Crystal; Method; Remark; n-type Schottky barrier [eV]
NbIr(110)/yttrium fluoride (010) stack; ML-r2SCAN+rVV10 with HSE06 band edges; this method failed a lab check; 3.28